formula  symmetry  case  method  median lifetime of heat-carrying phonons [ps]
Ca2GaO3Br  P4/nmm  at 300 K  ML-r2SCAN  5.0
Cd2Si2Sb3P  C2  at 300 K  ML-r2SCAN  81
ZnAl$_2$TeS$_3$  P1, no. 1  at 300 K  ML-r2SCAN  53
MnSnF6  R-3  at 300 K  ML-r2SCAN+U  4.7